formula	symmetry	theory	ΔEf [eV per atom]
monoclinic NH4(H3PO4)(H2PO4)	P21/c	ML-r2SCAN+rVV10	-1.43